Learned estimates of DFT results (not simulated directly)

Q: What does ML-r²SCAN give for the interface between Pd and 3C-SiC(110)?
A: The interfacial energy γ is -0.20 J/m2.

Q: What does ML-r2SCAN+rVV10 with HSE06 band edges give for monolayer α-In2Se3 (octahedral In down) on Zn(10-10) (remark: this method failed a lab check)?
A: The Schottky barrier Φ_n is -0.49 eV.

Q: What does ML-r²SCAN give for Ti₂MgCa₄N₆ (Fddd, No. 70)?
A: The effective mass (holes) is 1.03 m_e.

Q: What does ML-r²SCAN give for CuMn₆Mg (R3̄m, No. 166)?
A: The E_form is 0.05 eV atom⁻¹.

Q: What does an ML model of a dielectric-dependent hybrid with spin–orbit coupling give for the junction between YScO₃ and BaTiO₃, pseudomorphic on LaGaO₃(001) (remark: this method failed a lab check)?
A: The valence-band offset (YScO₃ minus BaTiO₃) is -0.28 eV.

Task: estimate the ML-r²SCAN result for NaCd2AlO4 (Pmn21).
Answer: E_form -1.99 eV atom⁻¹

Q: What does ML-r2SCAN+rVV10 with HSE06 band edges give for a CaAg(010) (Cmcm)/In₂Si₂O₇(010) (C2/m) Schottky contact (remark: this method failed a lab check)?
A: The Schottky barrier Φ_n is 0.51 eV.

Q: What does ML-r²SCAN give for AgCd2As6 (I212121)?
A: The unscreened plasma frequency is 2.18 eV.

Task: estimate the ML-r2SCAN+rVV10 with HSE06 band edges result for ML MoSSe (Se side down) contacted by As(011̄2) (remark: this method failed a lab check).
Answer: Schottky barrier Φ_n 0.83 eV

Task: estimate the ML-r²SCAN result for NiCo₂ (C2/m, No. 12).
Answer: unscreened plasma frequency 6.68 eV

Task: estimate the ML-r²SCAN result for Al₁₀Hf₃Ti₇(302̄) (P2/m, No. 10).
Answer: surface energy σ 1.87 J/m2

Task: estimate the ML-r2SCAN on a learned potential's paths result for Ba migration by the interstitial mechanism in Ba2Nb2TeO10 (Pbca) (charge: 2, path: the easiest).
Answer: barrier height for migration 1.25 eV

Q: What does ML-r2SCAN with HSE06's shift give for La₂₃Zr₁₄.₁O₆₂.₈ glass (remark: a learned potential made the glass; this method failed a lab check)?
A: The predicted E_Tauc is 5.17 eV.

Task: estimate the ML-r²SCAN result for Bi₂ScRbCs₂ (Ibam, No. 72).
Answer: electronic part of the relative permittivity (ε_el) 6.45

Q: What does ML-DD-RSH-CAM give for a selenium atom occupying an oxygen lattice site in cubic Dy₂O₃ (remark: further charges may be stable; 4f levels left out)?
A: The (-1/0) charge transition level above the VBM is 6.18 eV.

Q: What does ML-r²SCAN give for Fe6Al13 (P21)?
A: The predicted bandgap is 0.00 eV.

Q: What does ML-r2SCAN+rVV10 give for C₁₈H₁₁BrCl₂N₂O (P1̄, No. 2)?
A: The effective mass (holes) is 7.8 m_e.

Q: What does ML-HSE06 give for Ag₅LiBr₈ (P3̄, No. 147)?
A: The predicted bandgap is 0.00 eV.

Task: estimate the ML-r²SCAN result for a neutral nickel vacancy defect in GaNi (P4/nmm, No. 129) (nickel-rich environment).
Answer: energy of formation 0.45 eV

Task: estimate the ML-r2SCAN+U+rVV10 result for FeMgBiO₅(011) (P2₁/c, No. 14).
Answer: surface energy σ 1.14 J/m2

Q: What does ML-r²SCAN give for Rh₂Zr(101̄3) (P6₃/mmc, No. 194)?
A: The surface energy σ is 2.14 J/m2.

Q: What does ML-r²SCAN give for a neutral tin vacancy defect in SnZnCu₂S₄ (I4̄2m, No. 121) (tin-rich environment)?
A: The energy of formation is 3.44 eV.

Task: estimate the ML-r²SCAN result for TbPd2Ga (Fm-3m) (remark: 4f levels left out).
Answer: predicted bandgap 0.00 eV

Task: estimate the ML-r²SCAN result for InS(011) (Pccn, No. 56) (from the bulk band edges).
Answer: ionisation energy 5.55 eV

Task: estimate the ML-HSE06 result for Np₂O₂Br₄F (Fm3̄m, No. 225).
Answer: predicted bandgap 0.46 eV

Q: What does ML-r2SCAN+rVV10 give for Tl₂MgTe₂S₂ (P1, No. 1) (remark: without LO-TO splitting)?
A: The top zone-centre optical mode is 355 cm-1.

Q: What does ML-r²SCAN give for Ca2Ti4C5 (P-3m1)?
A: The G is 82 GPa.

Q: What does ML-r²SCAN give for AgGaSi2P4 (I4mm)?
A: The static ε_r is 13.1.

Task: estimate the ML-r²SCAN result for SnZrRa₂O₆ (Fm3̄m, No. 225).
Answer: electron effective mass m* 0.38 m_e

Q: What does ML-r²SCAN give for a-ZrO₂ with a crystalline AlHf metal gate (remark: a learned potential made the glass)?
A: The work of adhesion W_ad for rigid separation is 3.62 J/m2.

Q: What does ML-r²SCAN give for SnPd₂Sr₅ (I4/mcm, No. 140)?
A: The E_form is -0.60 eV atom⁻¹.

Q: What does ML-r²SCAN give for dilute-limit W incorporation in fcc Sn?
A: The solution energy E_sol (elemental solute reference) is 3.20 eV.